Estimates from a network trained on simulations for known or invented materials (not calculations).

Ag₃BO₃ (space group #167), missing B atom
functional: ML-HSE06
remark: further charges may be stable
transition level above valence band (0/-1): 1.42 eV

ZrGeTe (space group #129)
functional: ML-PBEsol + SOC
resistivity at 300 K: 20.8 μΩ cm